We used a machine-learned model to estimate what the named method would give for every value below; these are not calculations or measurements. Some random noise has been added.

Note that the ML-predicted r2SCAN+rVV10 film-substrate work of separation (including relaxation, with the impurity remaining on the surface where it is more stable) for the interface between CoAl(110) and rhombohedral MoB2-type MoB2(10-14) containing chlorine at an areal density of 10.0 nm^-2 (remark: this method has passed no lab check, and failed one on pairs that react) is about 1.04 J m-2.
Next is a dopant-vacancy complex of composition PIn3V in diamond-cubic Ge (Fd-3m) (remark: all defects neutral), where ML-predicted HSE06 puts the total cluster binding energy at about 4.3 eV.
Checked the ML-predicted HSE06 pairing energy (neutral defects, isolated defects minus complex) for the (Fe_i + Mn_Si) complex in zincblende Si0.5Ge0.5 (an ordered alloy) and got about 2.2 eV.
With exchange and correlation described by ML-predicted r2SCAN, the relaxed interfacial work of separation for an overlayer of Nb(110) on HfO2(101) (tetragonal zirconia type) with 4.5 atoms of hydrogen per square nanometre at the buried interface (remark: not checked against measurements) is about 1.3 J m-2.
System: the (C_Ga–Sb_Ga) defect complex in GaP (gallium phosphide); functional: ML-predicted HSE06; binding energy (positive if they attract) (between neutral defects): about 0.8 eV.
The ML-predicted r2SCAN data give the film-substrate work of separation (including relaxation, with the impurity remaining on the surface where it is more stable) for a layer of Au(111) on a substrate of rutile-type RuO2(110) with 4.3 atoms of oxygen per square nanometre sandwiched between them (remark: not checked against measurements) as 0.7 J m-2.
Within the ML-predicted HSE06 approximation, the pair binding energy (energy of the isolated neutral defects minus that of the neutral pair) for one germanium atom in place of a host Te atom directly beside an extra chromium atom on the monolayer in 1L-MoTe2 takes the value 1.5 eV.
Modelling Ni on Ge's site next to interstitial Na in diamond-cubic Ge (Fd-3m) with ML-predicted HSE06, one finds that the complex binding energy (neutral pair from neutral constituents, energy cost of separating the pair) is about 1.2 eV.
We report the ML-predicted HSE06 binding energy (positive if they attract) (between neutral defects) for Cr on Ge's site next to O on Ge's site in diamond-cubic Ge (Fd-3m) as about 2.6 eV.
Using ML-predicted r2SCAN, we find that the interfacial segregation energy (energy at the preferred interface site, taking the semiconductor interior as zero) for the platinum interstitial at the plane of contact between Re (hcp) and Si(100) (remark: an idealized interface) is -3.38 eV.
Using ML-predicted r2SCAN+rVV10, we find that the relaxed work of adhesion for the interface between NiAl(110) and α-MoB-type WB(112) containing chlorine at 0.65 monolayer coverage (remark: this method has passed no lab check, and failed one on pairs that react) is 0.9 J m-2.
The ML-predicted HSE06 data give the incremental interstitial binding energy for an interstitial niobium atom bound to a cluster of four N substituted next to a vacancy in diamond-cubic germanium (remark: all defects neutral) as 3.0 eV.
What does ML-predicted r2SCAN give for the interface segregation energy (lowest-energy interface site minus semiconductor bulk site) of a single gold interstitial at the interface between ScSi (CrB type) and Ge(110) (remark: an idealized interface)? -2.8 eV.
